Estimates for ideal, clean interfaces

{"formula": "P6/mmm YbSi2(11-20) on Cmcm HfTe5(010)", "xc": "estimated r²SCAN+rVV10", "work of separation [J/m2]": 0.52}
{"formula": "LaRu₂(111)/BeO(0001)B interface", "xc": "estimated r²SCAN+rVV10", "remark": "this method failed a lab check: work of separation", "work of separation [J/m2]": 2.22}
{"formula": "NbO(100)/hexagonal C(0001) interface", "xc": "estimated r²SCAN+rVV10", "work of separation [J/m2]": 0.71}
{"formula": "Fd-3m YPt2(100) on F-43m LuNiSb(100)", "xc": "estimated r²SCAN+rVV10", "remark": "this method failed a lab check: work of separation", "work of separation [J/m2]": 2.5}
{"formula": "Fm-3m Cu(100) on F-43m AlAs(110)", "xc": "estimated r²SCAN+rVV10", "remark": "this method failed a lab check: work of separation", "work of separation [J/m2]": 1.68}
{"formula": "Er(0001)/HoNiSb(110) interface", "xc": "estimated r²SCAN+rVV10", "remark": "this method failed a lab check: work of separation", "work of separation [J/m2]": 2.47}
{"formula": "Ge(100)/CaCN₂(011̄2) interface", "xc": "estimated r²SCAN+rVV10", "work of separation [J/m2]": 0.63}
{"formula": "Cs₂S(101)/MgGeN₂(100) interface", "xc": "estimated r²SCAN+rVV10", "work of separation [J/m2]": 0.82}
{"formula": "Ia-3 Y2O3(110) on Pnma YAlO3(100)", "xc": "estimated r²SCAN+rVV10", "work of separation [J/m2]": 1.89}
{"formula": "Tl(0001)/TaSi₂(0001) stack", "xc": "estimated r²SCAN+rVV10", "remark": "this method has passed no lab check, and failed one on pairs that react", "work of separation [J/m2]": 1.53}
{"formula": "Os(0001)/Al₂SiO₅(001) stack", "xc": "estimated r²SCAN+rVV10", "remark": "this method failed a lab check: a work of adhesion's change between two substrates", "work of separation [J/m2]": 1.23}
{"formula": "P42/n Zr3Ge(100) on P4/mmm CoPt(001)", "xc": "estimated r²SCAN+rVV10", "work of separation [J/m2]": 4.53}
{"formula": "CoAl(110) on YF3(111) (β-YF3 structure)", "xc": "estimated r²SCAN+rVV10", "remark": "this method failed a lab check: a work of adhesion's change between two substrates", "work of separation [J/m2]": 0.68}
{"formula": "NiSi(111)/Dy(0001) interface", "xc": "estimated r²SCAN+rVV10", "work of separation [J/m2]": 3.65}
{"formula": "LaSn₃(110)/ZrTe₃(001) interface", "xc": "estimated r²SCAN+rVV10", "work of separation [J/m2]": 0.9}
{"formula": "P63/mmc Hf2S(10-12) on I4/mcm Hf2Si(001)", "xc": "estimated r²SCAN+rVV10", "work of separation [J/m2]": 3.38}
{"formula": "HfMo₂(100)/Ca₂Ta₂O₇(100) interface", "xc": "estimated r²SCAN+rVV10", "remark": "this method failed a lab check: work of separation", "work of separation [J/m2]": 2.52}
{"formula": "NiMnSb(111)/Mo₂C(101) interface", "xc": "estimated r²SCAN+rVV10", "work of separation [J/m2]": 3.98}
{"formula": "PtIn₂(111)/ZrMo₂(100) interface", "xc": "estimated r²SCAN+rVV10", "work of separation [J/m2]": 3.14}
{"formula": "DyH₂(111)/GdTaO₄(001) interface", "xc": "estimated r²SCAN+rVV10", "remark": "this method failed a lab check: work of separation", "work of separation [J/m2]": 1.28}
{"formula": "Ca₂PI(0001)/RbSmSe₂(0001) interface", "xc": "estimated r²SCAN+rVV10", "work of separation [J/m2]": 0.24}
{"formula": "La(111) on Nb2C(0001) (anti-CdI2 structure)", "xc": "estimated r²SCAN+rVV10", "remark": "this method has passed no lab check, and failed one on pairs that react", "work of separation [J/m2]": 3}
{"formula": "ScAl₃(110)/Cu₂S(101) interface", "xc": "estimated r²SCAN+rVV10", "remark": "this method failed a lab check: work of separation", "work of separation [J/m2]": 2.01}
{"formula": "NbP(001)/Mo₃Ga(100) interface", "xc": "estimated r²SCAN+rVV10", "work of separation [J/m2]": 4.92}